Estimates, from a fitted model

Columns: ML-estimated band gap E_g [electron volts]; ML-estimated room-temperature thermal conductivity [W/(m K)]; ML-estimated Debye temperature θ_D [K]
Na0.92Cu0.08In5S8 is 2.09 2.0 250
Lu0.98Nd0.02Mn2O5 is 1.37 2.4 490
RbMnI3 is 3.39 0.59 110
Cs2TlPr0.53Sb0.47Br6 is 2.37 0.24 120
Hf0.2Ti0.8Se2 is 0.09 2.6 220
TlSr2(OCs)7 is 2.44 0.64 170
P8I2O11 is 3.85 2.6 230
Ti3In8PdO13 is 1.64 2.5 380
RbZn2.8Ni1.2B3O9 is 3.50 2.4 430
Be2Nb2GeO8 is 4.06 3.1 590
Cd0.99Cu0.01Te is 1.49 4.4 160
Cd3As1.58P0.42 is 0.12 1.5 190
GdY3S5O is 2.55 1.6 320
NiGeO3 (R-3) is 3.81 10 620
K2NaErCl6 is 6.64 1.1 220
Ba2In2Te5 is 1.37 0.54 160
La2VMgO6 is 1.05 3.0 460
TeCl2 is 2.32 1.2 150
La3Cd3Sb5 is 0.16 1.6 210
Ba0.93Tl0.07Se is 3.09 1.9 190
La0.93Lu0.07As is 0.40 2.2 260
Tb0.08Tm0.92N (Fm-3m) is 1.80 5.7 480
Al0.98In0.02As0.56Sb0.44 is 1.67 14 330
K2PdCl0.15Br3.85 (P4/mmm) is 1.74 1.0 150
Mo2SiSe3 is 0.96 3.0 270
RbErTe2 is 2.41 1.6 170
Al0.97Bi0.03Te3 (I4/mcm) is 0.95 1.4 160
Rb4PbI6 is 3.24 0.38 100
Co0.95Cr0.05Rh2S4 is 0.61 5.8 350
CrBi2Br2O11 is 2.68 1.1 240
KFeBr3 is 2.97 0.9 160
Ba4Ta2WO12 is 3.80 1.5 340